Surrogate-model predictions

{"compound": "monoclinic hafnium dioxide", "space_group": "#14", "system": "defect pair of a Cu interstitial defect and P substituting for O", "method": "estimated HSE06", "remark": "shallow levels aren't counted", "(7+/6+) CTL above the VBM [eV]": 1.22}
{"compound": "β-gallia", "space_group": "#12", "system": "defect pair of a N interstitial defect and Al substituting for Ga", "method": "ML-HSE06", "E_bind (isolated defects minus complex) for Al(Ga)⁰ + Nᵢ²⁺ -> (Al(Ga)–Nᵢ)²⁺ [eV]": 0.05}
{"compound": "wurtzite gallium mononitride", "system": "defect pair of Te substituting for N and O substituting for N", "method": "ML-predicted HSE06", "E_bind (isolated defects minus complex) for O(N)¹⁺ + Te(N)¹⁺ + 2 e⁻ -> (O(N)–Te(N))⁰ [eV]": -0.11}
{"compound": "monoclinic ZrO2", "space_group": "P21/c", "system": "Se on O's site next to Ti on Zr's site", "method": "ML-estimated HSE06", "E_bind (isolated defects minus complex) for Fermi level at the host's own trapped hole's level [eV]": 1.16}
{"compound": "wurtzite zinc monoxide", "system": "defect pair of F substituting for O and As substituting for O", "method": "estimated HSE06", "E_bind (isolated defects minus complex) for neutral defects [eV]": 1.57}
{"compound": "Y2O3", "space_group": "Ia-3", "system": "Cu migration by the interstitial mechanism, bixbyite, charge +2", "method": "ML-estimated r²SCAN", "migration barrier [eV]": 0.89}
{"compound": "rutile GeO2", "space_group": "P42/mnm", "system": "interstitial C next to interstitial Cu", "method": "ML-HSE06", "E_bind (isolated defects minus complex) for neutral defects [eV]": 1.53}
{"compound": "BN", "space_group": "P63/mmc", "system": "Co migration by the interstitial mechanism, hexagonal, charge +1", "method": "ML-estimated HSE06", "migration barrier [eV]": 0.21}
{"compound": "B1 magnesium monoxide", "system": "defect pair of Ca substituting for Mg and B substituting for Mg", "method": "estimated HSE06", "E_bind (isolated defects minus complex) for B(Mg)¹⁻ + Ca(Mg)⁰ -> (B(Mg)–Ca(Mg))¹⁻ [eV]": 0.48}
{"compound": "3C-carborundum", "system": "Nᵢ migration, charge state -1", "method": "surrogate r²SCAN", "migration barrier [eV]": 2.1}
{"compound": "fluorite-type cobalt disilicide", "system": "V(Si)-mediated Zr(Si) diffusion", "method": "estimated r²SCAN", "migration barrier [eV]": 2.13}
{"compound": "Si2N2O", "space_group": "Cmc21", "system": "Mn migration by the interstitial mechanism, orthorhombic, charge +1", "method": "ML-HSE06", "migration barrier [eV]": 0.36}
{"compound": "zinc blende indium monophosphide", "space_group": "#216", "system": "defect pair of a vanadium interstitial defect and C substituting for P", "method": "surrogate HSE06", "remark": "shallow levels aren't counted", "(2+/1+) CTL below the CBM [eV]": 0.62}
{"compound": "rhombohedral lithium metatantalate", "system": "Pdᵢ migration, charge state 0", "method": "ML-predicted r²SCAN", "migration barrier [eV]": 0.8}
{"compound": "2H-WS2", "space_group": "P63/mmc", "system": "Si on S's site next to a vacancy of W", "method": "ML-estimated HSE06", "E_bind (isolated defects minus complex) for Si(S)⁰ + V(W)⁰ + h⁺ -> (Si(S)–V(W))¹⁺ [eV]": 2.59}
{"compound": "bixbyite In2O3", "space_group": "Ia-3", "system": "Mg on In's site next to P on O's site", "method": "estimated HSE06", "remark": "shallow levels aren't counted", "(2+/0) CTL above the VBM [eV]": 2.32}
{"compound": "alpha-quartz silicon(IV) oxide", "system": "defect pair of a vanadium interstitial defect and a H interstitial defect", "method": "surrogate HSE06", "E_bind (isolated defects minus complex) for Hᵢ¹⁻ + vanadiumᵢ⁰ -> (Hᵢ–vanadiumᵢ)¹⁻ [eV]": 0.77}
{"compound": "zinc blende cadmium(II) telluride", "space_group": "#216", "system": "defect pair of a H interstitial defect and Mg substituting for Cd", "method": "ML-HSE06", "E_bind (isolated defects minus complex) for Mg(Cd)⁰ + Hᵢ¹⁻ -> (Mg(Cd)–Hᵢ)¹⁻ [eV]": 0.13}
{"compound": "diamond-cubic carbon", "system": "Crᵢ migration, charge state 0", "method": "estimated HSE06", "migration barrier [eV]": 2.57}
{"compound": "zinc blende gallium(III) antimonide", "system": "Ptᵢ migration, charge state 0", "method": "estimated r²SCAN", "migration barrier [eV]": 0.56}
{"compound": "cubic gallium monophosphide", "system": "defect pair of In substituting for Ga and Ag substituting for Ga", "method": "ML-estimated HSE06", "E_bind (isolated defects minus complex) for Fermi energy at the conduction band edge [eV]": -0.01}
{"compound": "ZnTe (zinc telluride)", "space_group": "#216", "system": "defect pair of a Cr interstitial defect and Ti substituting for Zn", "method": "ML-estimated HSE06", "remark": "shallow levels aren't counted", "(0/1−) CTL above the VBM [eV]": 2.13}
{"compound": "2H-aluminium nitride", "system": "defect pair of Nb substituting for Al and C substituting for N", "method": "estimated HSE06", "remark": "shallow levels aren't counted", "(0/1−) CTL above the VBM [eV]": 4.74}
{"compound": "tetragonal SrTiO3", "space_group": "I4/mcm", "system": "Be on Sr's site next to Mg on Ti's site", "method": "ML-HSE06", "remark": "shallow levels aren't counted", "(0/2−) CTL above the VBM [eV]": 0.9}
{"compound": "zinc blende boron monoarsenide", "system": "defect pair of Ga substituting for B and Be substituting for B", "method": "estimated HSE06", "E_bind (isolated defects minus complex) for Be(B)¹⁻ + Ga(B)⁰ + h⁺ -> (Be(B)–Ga(B))⁰ [eV]": 0.1}
{"compound": "hafnon (hafnium(IV) silicate)", "system": "defect pair of Zr substituting for Si and Sc substituting for Si", "method": "ML-estimated HSE06", "remark": "shallow levels aren't counted", "(1−/2−) CTL above the VBM [eV]": 6.94}
{"compound": "c-elemental silicon", "system": "defect pair of a Co interstitial defect and a substitutional Au atom", "method": "estimated HSE06", "E_bind (isolated defects minus complex) for Au(Si)⁰ + Coᵢ¹⁺ -> (Au(Si)–Coᵢ)¹⁺ [eV]": 0.65}
{"compound": "sphalerite zinc monoselenide", "system": "defect pair of Mo substituting for Zn and In substituting for Zn", "method": "ML-HSE06", "remark": "shallow levels aren't counted", "(3+/2+) CTL above the VBM [eV]": 0.29}
{"compound": "zinc blende Si₀.₅Ge₀.₅", "system": "defect pair of a H interstitial defect and a Co interstitial defect, ordered mixed crystal", "method": "ML-estimated HSE06", "E_bind (isolated defects minus complex) for Coᵢ¹⁺ + Hᵢ¹⁻ -> (Coᵢ–Hᵢ)⁰ [eV]": 0.85}
{"compound": "2H-MoS2", "space_group": "P63/mmc", "system": "N on S's site next to interstitial C", "method": "ML-predicted HSE06", "E_bind (isolated defects minus complex) for neutral defects [eV]": 2.61}
{"compound": "β-trisilicon tetranitride", "system": "defect pair of a C interstitial defect and Li substituting for Si", "method": "ML-estimated HSE06", "E_bind (isolated defects minus complex) for neutral defects [eV]": 5.34}
{"compound": "Ir", "space_group": "Fm-3m", "system": "La migration by the vacancy mechanism, fcc, on Ir's site, paired with a vacancy of Ir", "method": "estimated r²SCAN", "migration barrier [eV]": 2.79}